Estimates for ideal, clean interfaces

crystal  method  remark  result
ScSb (100) on a RuSb2 (101) substrate  surrogate r2SCAN+rVV10  this method failed a lab check: work of separation  ideal work of separation (W_sep) 1.3 J m⁻²
Hf3Al3C5 (0001) on an Al (100) substrate  surrogate r2SCAN+rVV10  -  ideal work of separation (W_sep) 2.3 J m⁻²
R-3m CuGaO2(01-12) on P4/nmm AgLaOS(001)  surrogate r2SCAN+rVV10  -  ideal work of separation (W_sep) 0.8 J m⁻²
Co2MnGa (110) on a MgAu (111) substrate  surrogate r2SCAN+rVV10  -  ideal work of separation (W_sep) 2.5 J m⁻²
P4/mmm TiAlN2(001) [rock salt (100)] on P63/mmc Ti(0001)  surrogate r2SCAN+rVV10  -  ideal work of separation (W_sep) 3.7 J m⁻²
P63/mcm Zr5Al3C(0001) on Fm-3m Ir(111)  surrogate r2SCAN+rVV10  -  ideal work of separation (W_sep) 5.1 J m⁻²
Si (110) on a CsPbCl3 (110) substrate  surrogate r2SCAN+rVV10  -  ideal work of separation (W_sep) 0.6 J m⁻²
ZrRh3 (100) on an Y3Ge5 (011) substrate  surrogate r2SCAN+rVV10  -  ideal work of separation (W_sep) 4.2 J m⁻²
Pnma ZrGe(010) on I41/amd TiO2(101)  surrogate r2SCAN+rVV10  this method failed a lab check: work of separation  ideal work of separation (W_sep) 1.6 J m⁻²
MnPt (001) on a CaS (100) substrate  surrogate r2SCAN+rVV10  this method failed a lab check: work of separation  ideal work of separation (W_sep) 1.2 J m⁻²
δ-NbN (100) on a BaMoO3 (100) substrate  surrogate r2SCAN+rVV10  -  ideal work of separation (W_sep) 2.1 J m⁻²
LiPb (10-11) on a KLaO2 (10-14) substrate  surrogate r2SCAN+rVV10  this method failed a lab check: work of separation  ideal work of separation (W_sep) 0.7 J m⁻²
Hf5Ge3 (10-11) on an Al (110) substrate  surrogate r2SCAN+rVV10  -  ideal work of separation (W_sep) 2.8 J m⁻²
CoAl (110) on a Zr5Te4 (100) substrate  surrogate r2SCAN+rVV10  -  ideal work of separation (W_sep) 1.2 J m⁻²
hexagonal NbN (10-10) on a NbPd3 (101) substrate  surrogate r2SCAN+rVV10  -  ideal work of separation (W_sep) 3.5 J m⁻²
TaB2 (0001) on a ZnO (10-10) substrate  surrogate r2SCAN+rVV10  this method failed a lab check: work of separation  ideal work of separation (W_sep) 3.3 J m⁻²
P6/mmm TiB2(10-11) on R-3m PdCoO2(0001)  surrogate r2SCAN+rVV10  -  ideal work of separation (W_sep) 4.8 J m⁻²
V (100) on an InPO4 (011) substrate  surrogate r2SCAN+rVV10  this method failed a lab check: work of separation  ideal work of separation (W_sep) 2.7 J m⁻²
P63/mmc Co(10-11) on Fd-3m YIr2(111)  surrogate r2SCAN+rVV10  -  ideal work of separation (W_sep) 3.6 J m⁻²
TiGa3 (112) on a CaWO4 (001) substrate  surrogate r2SCAN+rVV10  this method failed a lab check: work of separation  ideal work of separation (W_sep) 1 J m⁻²
BaSrTi2O6 (110) [perovskite (100)] on an Ar (100) substrate  surrogate r2SCAN+rVV10  -  ideal work of separation (W_sep) 0.2 J m⁻²
Cr5B3 (112) on a Cr2AlC (0001) substrate  surrogate r2SCAN+rVV10  -  ideal work of separation (W_sep) 5.6 J m⁻²
Ni3S2 (10-11) on a Bi2MoO6 (110) substrate  surrogate r2SCAN+rVV10  this method failed a lab check: work of separation  ideal work of separation (W_sep) 0.8 J m⁻²
Fe2B (101) on a LaBi (100) substrate  surrogate r2SCAN+rVV10  -  ideal work of separation (W_sep) 1.7 J m⁻²
Ta2C (10-10) on an As (0001) substrate  surrogate r2SCAN+rVV10  -  ideal work of separation (W_sep) 3.2 J m⁻²
Ce (001)–MoN (0001) interface  surrogate r2SCAN+rVV10  this method has passed no lab check, and failed one on pairs that react  separation work 4.2 J m⁻²
Ni2Ge (101) on an AlPO4 (0001) substrate  surrogate r2SCAN+rVV10  this method failed a lab check: work of separation  ideal work of separation (W_sep) 1.2 J m⁻²
AlTi4N3 (0001) on a TiB2 (0001) substrate  surrogate r2SCAN+rVV10  -  ideal work of separation (W_sep) 8.3 J m⁻²
Pnma SrCaSn(100) on I4/mmm Ba2HfS4(001)  surrogate r2SCAN+rVV10  -  ideal work of separation (W_sep) 1 J m⁻²
P21/c Pt5Se4(001) on Pm-3m NiAl(110)  surrogate r2SCAN+rVV10  -  ideal work of separation (W_sep) 1.8 J m⁻²
Pmmn Cu3Al(100) on Pnnm CuSe2(010)  surrogate r2SCAN+rVV10  -  ideal work of separation (W_sep) 1.2 J m⁻²
P63/mmc Hf(10-11) on P63/mmc BN(0001)  surrogate r2SCAN+rVV10  this method failed a lab check: work of separation  ideal work of separation (W_sep) 0.4 J m⁻²